Machine-learning estimates, not calculations

{"compound": "P4/mbm YB4(001) on I4/mmm In(001)", "method": "ML-predicted r2SCAN+rVV10", "work of separation [J/m²]": 2}
{"compound": "Te2SO7(010) deposited on BaHfN2(001)", "method": "ML-predicted r2SCAN+rVV10", "work of separation [J/m²]": 0.5}
{"compound": "Pm-3m ThRh3(111) on P63/mmc BN(0001)", "method": "ML-predicted r2SCAN+rVV10", "remark": "this method failed a lab check: work of separation", "work of separation [J/m²]": 0.6}
{"compound": "Cu(100) deposited on Cu2ZnGeS4(001)", "method": "ML-predicted r2SCAN+rVV10", "remark": "this method failed a lab check: work of separation", "work of separation [J/m²]": 1.2}
{"compound": "NbRh3(100) deposited on tetragonal YSi2(001)", "method": "ML-predicted r2SCAN+rVV10", "work of separation [J/m²]": 6}
{"compound": "TiN(100) deposited on NbRuSb(110)", "method": "ML-predicted r2SCAN+rVV10", "remark": "this method failed a lab check: work of separation", "work of separation [J/m²]": 1.7}
{"compound": "P3121 IrGe4(10-11) on P4/mmm CuAu(001)", "method": "ML-predicted r2SCAN+rVV10", "work of separation [J/m²]": 2.6}
{"compound": "Ni3Ge(100) deposited on Cu2HgGeS4(001)", "method": "ML-predicted r2SCAN+rVV10", "remark": "this method failed a lab check: work of separation", "work of separation [J/m²]": 2.8}
{"compound": "V(110) deposited on Th2N2Te(102)", "method": "ML-predicted r2SCAN+rVV10", "remark": "this method failed a lab check: work of separation", "work of separation [J/m²]": 1.9}
{"compound": "TiAlN2(001) [rock salt (100)] deposited on AgBr(110)", "method": "ML-predicted r2SCAN+rVV10", "remark": "this method failed a lab check: work of separation", "work of separation [J/m²]": 1.1}
{"compound": "P-62m Pt2Ge(10-10) on P213 PtAl(100)", "method": "ML-predicted r2SCAN+rVV10", "work of separation [J/m²]": 3.1}
{"compound": "AgCuS(110) deposited on cubic C(100)", "method": "ML-predicted r2SCAN+rVV10", "work of separation [J/m²]": 1.3}
{"compound": "Sr(10-11) deposited on Pd2Si(10-10)", "method": "ML-predicted r2SCAN+rVV10", "work of separation [J/m²]": 2.2}
{"compound": "C2/m NbAs2(20-1) on P-421m AgYTe2(101)", "method": "ML-predicted r2SCAN+rVV10", "remark": "this method failed a lab check: work of separation", "work of separation [J/m²]": 1.1}
{"compound": "LiPb(01-12) deposited on Ta(100)", "method": "ML-predicted r2SCAN+rVV10", "work of separation [J/m²]": 2.1}
{"compound": "P63/mmc Tm(0001) on F-43m BN(110)", "method": "ML-predicted r2SCAN+rVV10", "remark": "this method failed a lab check: work of separation", "work of separation [J/m²]": 2.4}
{"compound": "CdSiAs2(101) deposited on BaZrO3(100)", "method": "ML-predicted r2SCAN+rVV10", "work of separation [J/m²]": 0.5}
{"compound": "HfTe2(0001) deposited on ZnWO4(010)", "method": "ML-predicted r2SCAN+rVV10", "remark": "this method failed a lab check: work of separation", "work of separation [J/m²]": 0.3}
{"compound": "R-3c PrAlO3(10-14) on Fd-3m Si(110)", "method": "ML-predicted r2SCAN+rVV10", "work of separation [J/m²]": 1.7}
{"compound": "tetragonal MoO2(100) deposited on Pt2Si3(0001)", "method": "ML-predicted r2SCAN+rVV10", "work of separation [J/m²]": 1.6}
{"compound": "P63/mmc Hf(10-11) on I4/mmm Ba2ZrO4(001)", "method": "ML-predicted r2SCAN+rVV10", "remark": "this method failed a lab check: work of separation", "work of separation [J/m²]": 1.7}
{"compound": "Cu2HgSiS4(010) deposited on Cu2MgSiSe4(010)", "method": "ML-predicted r2SCAN+rVV10", "work of separation [J/m²]": 0.7}
{"compound": "TaB(010) deposited on CaSc2O4(100)", "method": "ML-predicted r2SCAN+rVV10", "remark": "this method failed a lab check: work of separation", "work of separation [J/m²]": 1.7}
{"compound": "Ti4O5(101) deposited on CoSi2(111)", "method": "ML-predicted r2SCAN+rVV10", "work of separation [J/m²]": 3.7}
{"compound": "Pm-3m Pd3Sn(100) on Cmcm YGe3(010)", "method": "ML-predicted r2SCAN+rVV10", "work of separation [J/m²]": 4}
{"compound": "Ta(110)/B-terminated aluminium diboride-type MgB2(0001)", "method": "ML-predicted r2SCAN+rVV10", "remark": "this method has passed no lab check, and failed one on pairs that react", "work of separation [J/m²]": 7.6}
{"compound": "Sc2C(0001) deposited on Zr2InN(0001)", "method": "ML-predicted r2SCAN+rVV10", "work of separation [J/m²]": 3.4}
{"compound": "V3Ge(110) deposited on IrSb3(110)", "method": "ML-predicted r2SCAN+rVV10", "remark": "this method failed a lab check: work of separation", "work of separation [J/m²]": 4.1}
{"compound": "AlInP2(100) [zincblende (110)] deposited on PdS2(001)", "method": "ML-predicted r2SCAN+rVV10", "work of separation [J/m²]": 0.3}
{"compound": "Nb2AlC(0001) deposited on NbTe4(111)", "method": "ML-predicted r2SCAN+rVV10", "work of separation [J/m²]": 2.9}
{"compound": "BaAg2(011) deposited on Ag(111)", "method": "ML-predicted r2SCAN+rVV10", "work of separation [J/m²]": 1.5}
{"compound": "Sc2O2S(0001) deposited on HgCdO2(010)", "method": "ML-predicted r2SCAN+rVV10", "work of separation [J/m²]": 0.8}